Estimates for ideal, clean interfaces

CsCl-type TmTl(100) on top of tetragonal Ba₂SnO₄(001) by ML-predicted r2SCAN+rVV10 (remark: this method failed a lab check: work of separation) => W_sep 1.46 J/m²